Predictions of a model fitted to DFT for possibly hypothetical materials (not first-principles results):

ML-r²SCAN run on largely disordered TlCa on amorphous HfO2 with 2 O/nm² between them (remark: a learned potential made the glass; this method failed a lab check) finished: effective work function = 3.5 eV
ML-r²SCAN run on orthorhombic BaCa3Si2 (barium calcium silicide) (Pmc2_1) finished: electron effective mass = 0.3 electron masses
ML-r²SCAN+rVV10 with HSE06 band edges run on Sc4C3 (110) [I-43d]/zinc oxide (10-10) [P6_3mc] finished: valence offset (film less substrate) = 2.9 eV
ML-r²SCAN run on amorphous hafnium oxide with a TaSi3 metal gate, with 4.5 interfacial O atoms per nm² (remark: a learned potential made the glass) finished: unrelaxed work of separation = 2.9 J/m²
ML-r²SCAN+rVV10 with HSE06 band edges run on GST124 (0001) [R-3m]/silicon diselenide (110) [Ibam] finished: valence offset (film less substrate) = 1.7 eV
ML-HSE06 run on Zn2NiSeO6 (C2/c) finished: electronic permittivity = 4.0
ML-r²SCAN+rVV10 run on cobalt (0001)/fluorite-type thorium dioxide (110) (remark: this method failed a lab check) finished: work of separation = 1.2 J/m²
ML-r²SCAN+rVV10 run on ML palladium diselenide/Ta2Se finished: unrelaxed work of separation = 0.4 J/m²
ML-r²SCAN+rVV10 with HSE06 band edges run on rhenium (0001)/rock salt-type potassium bromide (001) finished: electron barrier = 2.2 eV
ML-r²SCAN run on tetragonal Sr-Mg-Au-Sn compound SrMg2AuSn (I4mm) finished: plasma frequency = 4.8 eV
ML-GW (G₀W₀@r²SCAN) run on CaB2O4 (Pccn) finished: estimated band gap = 9.4 eV
ML-HSE06 run on orthorhombic GdGaO3 (gadolinium gallium oxide) (Imma) finished: electronic permittivity = 4.2
ML-r²SCAN run on monoclinic Sr-Mg-Pt compound SrMg3Pt2 (C2/m) finished: formation energy = -0.7 eV per atom
ML-r²SCAN+rVV10 run on tetragonal PdGaI4 (palladium gallium iodide) (I-4) finished: hole mass = 2.8 m_e
ML-r²SCAN+rVV10 run on lanthanum (001)/Al-terminated 211 MAX-type Ti2AlN (0001) (remark: this method failed a lab check) finished: work of separation = 2.2 J/m²
an ML model of a learned potential run on Al2O3–SiO2 glass (47.1 mol% Al2O3, 52.9 mol% SiO2) finished: density = 2.6 g/cm³
ML-r²SCAN+rVV10 with HSE06 band edges run on tristrontium silicate (110) [P4/ncc]/lead sulfide (110) [Fm-3m] finished: valence offset (film less substrate) = -1.6 eV
ML-r²SCAN+rVV10 with HSE06 band edges run on triclinic GaSe2 (gallium selenide) (P1), nitrogen-on-selenium substitution (remark: further charges may be stable) finished: transition level above valence band (0/-1) = 0.5 eV
ML-HSE06 run on orthorhombic BaB2Se4 (Cccm), cadmium-on-barium substitution (remark: further charges may be stable) finished: transition level above valence band (0/-1) = 2.3 eV
ML-HSE06 run on monoclinic Sm5ScN6 (samarium scandium nitride) (C2/m), magnesium-on-samarium substitution (remark: further charges may be stable; 4f levels left out) finished: transition level above valence band (0/-1) = 0.0 eV
ML-r²SCAN run on BaAsN3 (R-3m) (remark: without LO-TO splitting) finished: highest zone-center phonon = 1681 cm⁻¹
ML-r²SCAN run on monoclinic CuMoO4 (copper molybdenum oxide) (P2/c), neutral copper vacancy, copper-rich environment finished: formation energy = 3.4 eV
ML-r²SCANh run on monoclinic LiHfS5 (lithium hafnium sulfide) (P2_1/c) finished: electronic permittivity = 5.6
ML-r²SCAN run on hexagonal La-Zr-Au-Ga compound LaZrAu2Ga2 (P-6m2) finished: bulk modulus = 103 GPa
ML-HSE06 run on triclinic Te2Se3I (P-1) finished: estimated band gap = 1.1 eV
ML-r²SCAN run on orthorhombic InCrZrS3 (indium chromium zirconium sulfide) (Cmcm), (150) slab finished: work function = 4.3 eV
ML-r²SCAN run on orthorhombic Sr-Au-In compound Sr2AuIn5 (Cmcm), (021) slab finished: work function = 3.3 eV
ML-r²SCAN run on amorphous SiO2/HfO2 with a mixed-oxide dipole layer (50% Tm, 50% W) (remark: a learned potential made the glass; this method failed a lab check; the HfO2 is largely crystalline) finished: threshold shift = -0.12 V
ML-r²SCAN run on Zr2Cr6IrAu4C (P3m1), (01-12) surface finished: work function = 4.2 eV
ML-r²SCAN run on Te3Se2O15 (I212121) (remark: without LO-TO splitting) finished: highest zone-center phonon = 984 cm⁻¹
ML-r²SCAN with hybrid band edges run on amorphous Sc0.9Ti0.1O1.55 on monolayer MoS2 (remark: a learned potential made the glass; this method failed a lab check) finished: electron barrier = 2.5 eV
ML-r²SCAN+rVV10 with HSE06 band edges run on NdMg2 (100) [Fd-3m] deposited on lead titanate (100) [P4mm] (remark: this method failed a lab check; 4f levels left out) finished: electron barrier = 0.2 eV